Task: estimate the ML-r2SCAN result for Cu2SrBaGe4O12 (P2_1/c).
Answer: predicted direct gap E_g^dir 1.89 eV